Surrogate-model predictions

1. monoclinic Ga2O3, Fe interstitial paired with a Li-on-Ga substitution: surrogate HSE binding energy (positive if they attract) (Li_Ga(-2) + Fe_i(+2) → Li_Ga–Fe_i(0)) 2.73 eV
2. monoclinic ordered Hf0.5Zr0.5O2 (Pc), Zn-on-Hf substitution paired with a W-on-Hf substitution, ordered arrangement of the alloy atoms: ML-predicted HSE binding energy (positive if they attract) (W_Hf(+2) + Zn_Hf(-2) → W_Hf–Zn_Hf(0)) 1.04 eV
3. monoclinic HfO2, Re-on-Hf substitution paired with a La-on-Hf substitution: estimated HSE binding energy (positive if they attract) (La_Hf(-1) + Re_Hf(-2) → La_Hf–Re_Hf(-3)) -0.09 eV
4. bixbyite In2O3 (Ia-3), Si on O's site next to interstitial O: surrogate HSE binding energy (positive if they attract) (Fermi level at mid-gap) 3.32 eV
5. 4H-SiC (P63mc), interstitial H next to interstitial Li: ML-predicted HSE binding energy (positive if they attract) (H_i(+1) + Li_i(+1) → H_i–Li_i(+2)) 0.1 eV
6. cubic diamond (C), Cl interstitial paired with Al on a lattice site: estimated HSE binding energy (positive if they attract) (Al_C(-1) + Cl_i(+1) → Al_C–Cl_i(0)) 2.12 eV
7. α-Al2O3 (R-3c), Be interstitial paired with a Fe-on-Al substitution: ML-predicted HSE binding energy (positive if they attract) (Fe_Al(-1) + Be_i(+1) → Fe_Al–Be_i(0)) 2.13 eV
8. anatase TiO2 (I41/amd), Si on Ti's site next to Y on Ti's site: estimated HSE binding energy (positive if they attract) (Si_Ti(0) + Y_Ti(-1) → Si_Ti–Y_Ti(-1)) 0.16 eV
9. quartz (SiO2) (P3_221), S-on-O substitution paired with a Fe-on-Si substitution: ML-estimated HSE binding energy (positive if they attract) (Fe_Si(-1) + S_O(0) → Fe_Si–S_O(-1)) 0.51 eV
10. rutile SnO2, Fe-on-Sn substitution paired with a C-on-O substitution: ML-estimated HSE binding energy (positive if they attract) (C_O(+2) + Fe_Sn(0) → C_O–Fe_Sn(+2)) 1.01 eV
11. tetragonal TiSrO3 (I4/mcm), Ti-on-Sr antisite paired with a Mo-on-Sr substitution: ML-predicted HSE binding energy (positive if they attract) (Mo_Sr(-1) + Ti_Sr(0) → Mo_Sr–Ti_Sr(-1)) 0.4 eV
12. hexagonal La2O3 (P-3m1), C on La's site next to Mg on La's site: ML-predicted HSE binding energy (positive if they attract) (C_La(-5) + Mg_La(-1) → C_La–Mg_La(-6)) -0.15 eV